compound; theory; unrelaxed work of separation [J/m²]
single-layer SnS2 supported on Al(100); ML-r2SCAN+rVV10; 7.55